Estimates for ideal, clean interfaces

Pmmn CuTe(001) on Pnna GeAsSe(001) was studied in ML-r2SCAN+rVV10 (remark: this method failed a lab check: work of separation), where its ideal work of separation (W_sep) equals 0.26 J/m2.
Within ML-r2SCAN+rVV10, the hexagonal SrPd5(0001)/cubic LiF(100) interface (remark: this method failed a lab check: work of separation) is found to have an ideal work of separation (W_sep) of 0.49 J/m2.
a film of Re(0001) on CaCO3(10−14) was studied in ML-r2SCAN+rVV10 (remark: this method failed a lab check: a work of adhesion's change between two substrates), where its separation work equals 0.97 J/m2.
Within ML-r2SCAN+rVV10, the hexagonal Zr5Ge3(0001)/hexagonal NdGa2(0001) interface is found to have an ideal work of separation (W_sep) of 2.84 J/m2.
Pm-3m ThRh3(111) on Fd-3m Fe3O4(111) was studied in ML-r2SCAN+rVV10, where its ideal work of separation (W_sep) equals 4.13 J/m2.
Within ML-r2SCAN+rVV10, the tetragonal CuAl2(211)/monoclinic ZrTe3(001) interface is found to have an ideal work of separation (W_sep) of 0.85 J/m2.
Within ML-r2SCAN+rVV10, the tetragonal FeGa3(001)/tetragonal LaCuOS(001) interface is found to have an ideal work of separation (W_sep) of 1.98 J/m2.
Within ML-r2SCAN+rVV10, the cubic MgAg(100)/cubic Li2O(111) interface (remark: this method failed a lab check: work of separation) is found to have an ideal work of separation (W_sep) of 0.49 J/m2.
the tetragonal WB(001)/tetragonal V8N(100) interface was studied in ML-r2SCAN+rVV10, where its ideal work of separation (W_sep) equals 6.1 J/m2.
Within ML-r2SCAN+rVV10, Fm-3m Pb(100) on R-3m BaTiF6(10-10) (remark: this method failed a lab check: work of separation) is found to have an ideal work of separation (W_sep) of 0.24 J/m2.
Within ML-r2SCAN+rVV10, the orthorhombic Ti2Se(110)/cubic Nb(110) interface is found to have an ideal work of separation (W_sep) of 3.49 J/m2.
Within ML-r2SCAN+rVV10, the orthorhombic Sr2Ta2O7(010)/cubic BaSnO3(100) interface is found to have an ideal work of separation (W_sep) of 1.23 J/m2.
the triclinic In4Sn3O12(01-1)/trigonal SrMg2N2(0001) interface was studied in ML-r2SCAN+rVV10, where its ideal work of separation (W_sep) equals 2.19 J/m2.
Within ML-r2SCAN+rVV10, Fm-3m K2PdCl6(110) on P21/m Bi2In4S9(001) is found to have an ideal work of separation (W_sep) of 0.28 J/m2.
the hexagonal Nb4AlC3(0001)/hexagonal PtSn(10-10) interface was studied in ML-r2SCAN+rVV10, where its ideal work of separation (W_sep) equals 3.05 J/m2.
the cubic Mo3Ge(100)/orthorhombic Ca2Ge(001) interface was studied in ML-r2SCAN+rVV10 (remark: this method failed a lab check: work of separation), where its ideal work of separation (W_sep) equals 2.18 J/m2.
Within ML-r2SCAN+rVV10, the hexagonal Y5Ge3(0001)/cubic GaSb(111)B interface (remark: this method failed a lab check: work of separation) is found to have an ideal work of separation (W_sep) of 2.13 J/m2.
P63/mcm Hf5Si3(10-10) on I4/mmm Gd2BiO2(001) was studied in ML-r2SCAN+rVV10, where its ideal work of separation (W_sep) equals 2.79 J/m2.
the cubic TiC(100)/cubic RbCl(100) interface was studied in ML-r2SCAN+rVV10 (remark: this method failed a lab check: work of separation), where its ideal work of separation (W_sep) equals 0.24 J/m2.
the tetragonal TaNi2(001)/cubic Na(100) interface was studied in ML-r2SCAN+rVV10, where its ideal work of separation (W_sep) equals 1.82 J/m2.
the cubic Au(110)/tetragonal Zr2Ni(110) interface was studied in ML-r2SCAN+rVV10, where its ideal work of separation (W_sep) equals 3.89 J/m2.
the tetragonal Gd2BiO2(001)/rhombohedral Ba2NF(10-14) interface was studied in ML-r2SCAN+rVV10 (remark: this method failed a lab check: work of separation), where its ideal work of separation (W_sep) equals 1.8 J/m2.
the hexagonal BN(0001)/cubic ScN(100) interface was studied in ML-r2SCAN+rVV10, where its ideal work of separation (W_sep) equals 0.36 J/m2.
Within ML-r2SCAN+rVV10, the cubic MgAg(110)/tetragonal Sr2TiO4(001) interface (remark: this method failed a lab check: work of separation) is found to have an ideal work of separation (W_sep) of 0.78 J/m2.
Pca21 ZrO2(100) on P2/c InTaO4(010) was studied in ML-r2SCAN+rVV10, where its ideal work of separation (W_sep) equals 2.52 J/m2.
a film of Ag(111) on Ti-terminated Ti3AlC2(0001) was studied in ML-r2SCAN+rVV10 (remark: this method has passed no lab check, and failed one on pairs that react), where its separation work equals 3.29 J/m2.
Within ML-r2SCAN+rVV10, the tetragonal MoO2(100)/rhombohedral MnTiO3(01-12) interface (remark: this method failed a lab check: work of separation) is found to have an ideal work of separation (W_sep) of 2.01 J/m2.
the cubic HoTl(111)/orthorhombic ScSi(010) interface was studied in ML-r2SCAN+rVV10, where its ideal work of separation (W_sep) equals 1.87 J/m2.
Within ML-r2SCAN+rVV10, the tetragonal PbBrF(001)/cubic TbN(100) interface is found to have an ideal work of separation (W_sep) of 0.38 J/m2.
Ca(111) on MgB2(10−11) (aluminium diboride structure) was studied in ML-r2SCAN+rVV10 (remark: this method has passed no lab check, and failed one on pairs that react), where its separation work equals 1.79 J/m2.
Within ML-r2SCAN+rVV10, the rhombohedral Ag3AsSe3(11-20)/orthorhombic Y3GaO6(110) interface is found to have an ideal work of separation (W_sep) of 0.64 J/m2.
the rhombohedral Ni3Se2(11-20)/tetragonal Mo2N(001) interface was studied in ML-r2SCAN+rVV10, where its ideal work of separation (W_sep) equals 3.23 J/m2.